Machine-learning estimates (not simulated directly).

Pm-3m NiAl(110) on I-4 BAsO4(100) by ML-r2SCAN+rVV10 with HSE06 band edges (remark: this method failed a lab check) → electron injection barrier 1.10 eV
Mg₂Hf₃Zr₂O₁₂ in P1̄, at 300 K by ML-r²SCAN → isotopically pure lattice thermal conductivity 4.1 W/m-K
Cu in Fm-3m, dilute Ir solute by ML-r²SCAN → impurity solution energy relative to its pure element 0.34 eV
Zr₂Nb₂C₃ in C2/m by ML-r2SCAN+rVV10 → estimated band gap 0.00 eV
AgCdLuS₃ in C222, (7 0 1) surface plane by ML-r2SCAN+rVV10 → IP 5.76 eV
MgZr₂S₄ in P2/m by ML-r²SCAN → electrical resistivity at 300 K 64 μΩ cm
In₀.₈₁₂₅Ga₀.₁₈₇₅As/cadmium sulfide, pseudomorphic on InP(001) by ML-HSE06 with spin–orbit coupling (remark: this method failed a lab check) → band offset VBM(In₀.₈₁₂₅Ga₀.₁₈₇₅As) − VBM(CdS) 1.43 eV
amorphous Ti₀.₆₉La₀.₁₆Si₀.₁₅O₁.₀₂₁N₀.₅₉₉ by ML-r2SCAN+rVV10 (remark: a learned potential made the glass) → modulus of elasticity in tension 132 GPa